Estimated by a model fitted to DFT

Within estimated r²SCAN+rVV10, P4/mmm PdHg(110) on Fm-3m PbS(111) (remark: this method failed a lab check: work of separation) is found to have a work of separation (WoS) of 0.78 J m-2. P63/mmc PtSb(10-10) on Pnma Sb2Se3(100) was studied in estimated r²SCAN+rVV10 (remark: this method failed a lab check: work of separation), where its work of separation (WoS) equals 0.31 J m-2. Within estimated r²SCAN+rVV10, Pm-3m ZrRh3(110) on Im-3m Na(100) is found to have a work of separation (WoS) of 1.67 J m-2. Sn(100) deposited on ε-GaSe(0001) was studied in estimated r²SCAN+rVV10 (remark: this method failed a lab check: work of separation), where its work of separation (WoS) equals 0.31 J m-2. Within estimated r²SCAN+rVV10, K(110) on an YPO4(100) substrate (remark: this method failed a lab check: a work of adhesion's change between two substrates) is found to have an interfacial cleavage energy of 0.6 J m-2. TaN(10-11) [P-62m] deposited on YTaO4(001) was studied in estimated r²SCAN+rVV10 (remark: this method failed a lab check: work of separation), where its work of separation (WoS) equals 1.91 J m-2. Within estimated r²SCAN+rVV10, TiSi2(111) [Fddd] deposited on WN(0001) is found to have a work of separation (WoS) of 4.44 J m-2. Within estimated r²SCAN+rVV10, P4/mmm TiAl(101) on I-42d CuInS2(110) (remark: this method failed a lab check: work of separation) is found to have a work of separation (WoS) of 2.05 J m-2. Ca(110) deposited on CsICl2(01-12) was studied in estimated r²SCAN+rVV10 (remark: this method failed a lab check: work of separation), where its work of separation (WoS) equals 2.67 J m-2. Nb3Ge(100) deposited on Ni3Sn4(100) was studied in estimated r²SCAN+rVV10, where its work of separation (WoS) equals 3.76 J m-2. Fm-3m ThGe(100) on Fd-3m Si(100) was studied in estimated r²SCAN+rVV10 (remark: this method failed a lab check: work of separation), where its work of separation (WoS) equals 1.78 J m-2. In(101) deposited on CuInSe2(103) was studied in estimated r²SCAN+rVV10 (remark: this method failed a lab check: work of separation), where its work of separation (WoS) equals 0.92 J m-2. Ge(110) deposited on CsPbF3(110) was studied in estimated r²SCAN+rVV10, where its work of separation (WoS) equals 0.68 J m-2. Pm-3m MgPd(111) on Fm-3m SrCl2(111) was studied in estimated r²SCAN+rVV10 (remark: this method failed a lab check: work of separation), where its work of separation (WoS) equals 0.52 J m-2. Within estimated r²SCAN+rVV10, Bi2S3(100) deposited on TiNb3O6(10-11) is found to have a work of separation (WoS) of 0.49 J m-2. Within estimated r²SCAN+rVV10, Pmmn Cu3Ge(100) on P21/m HfS3(001) (remark: this method failed a lab check: work of separation) is found to have a work of separation (WoS) of 0.46 J m-2. Within estimated r²SCAN+rVV10, CoGe2(201) deposited on SrNbO3(100) is found to have a work of separation (WoS) of 2.24 J m-2. Within estimated r²SCAN+rVV10, Rb2HgO2(001) deposited on PtGeSe(010) is found to have a work of separation (WoS) of 0.29 J m-2. Ta2Se3(10-1) deposited on TbN(100) was studied in estimated r²SCAN+rVV10 (remark: this method failed a lab check: work of separation), where its work of separation (WoS) equals 0.71 J m-2. Pa(110) deposited on CaF2(111) was studied in estimated r²SCAN+rVV10 (remark: this method failed a lab check: work of separation), where its work of separation (WoS) equals 0.83 J m-2. Within estimated r²SCAN+rVV10, LaZn(110) deposited on cubic HfO2(110) (remark: this method failed a lab check: work of separation) is found to have a work of separation (WoS) of 2.7 J m-2. RuAl(111) deposited on TiGe2(010) was studied in estimated r²SCAN+rVV10, where its work of separation (WoS) equals 4.16 J m-2. P6/mmm YCu5(10-10) on Pnma Ca2Ge(001) was studied in estimated r²SCAN+rVV10 (remark: this method failed a lab check: work of separation), where its work of separation (WoS) equals 1.66 J m-2. Within estimated r²SCAN+rVV10, Sc(0001) on a Ta2O5(111) substrate (remark: this method failed a lab check: a work of adhesion's change between two substrates) is found to have an interfacial cleavage energy of 2.61 J m-2.